Calculated results with some random noise added

monoclinic hafnium oxide (P2<sub>1</sub>/c), Hf-site Y next to Hf-site Sc
functional: approximate HSE
remark: the host may rearrange around Sc_Hf–Y_Hf(+1)
transition level above valence band (+1/0): 0.27 eV

β-Si3N4 (P63/m), P on Si's site next to a vacancy of N
functional: approximate HSE
remark: P_Si–v_N can rearrange into a lower defect
transition level above valence band (0/-3): 3.9 eV

m-zirconia, Zr-site Nb next to Zr-site La
functional: approximate HSE
remark: the host may rearrange around La_Zr–Nb_Zr(+2)
transition level above valence band (+2/+1): 0.85 eV

ordered Hf<sub>0.5</sub>Zr<sub>0.5</sub>O<sub>2</sub> (Pc), vacant O site next to Zr-site Y, ordered alloy phase
functional: approximate HSE
transition level above valence band (+2/+1): -0.1 eV

diamond cubic Si (Fd-3m), Au on Si's site
functional: approximate HSE
remark: at or just beyond a band edge in HSE06
transition level above valence band (+2/+1): 0.22 eV

wurtzite AlN (P63mc), Li on Al's site next to Mg on Al's site
functional: approximate HSE
transition level above valence band (0/-1): 0.27 eV

alpha-quartz SiO2 (P3221), Ge on Si's site next to S on O's site
functional: approximate HSE
remark: Ge_Si–S_O(+3) may not be converged; the host may rearrange around Ge_Si–S_O(+3)
transition level above valence band (+3/+1): 0.41 eV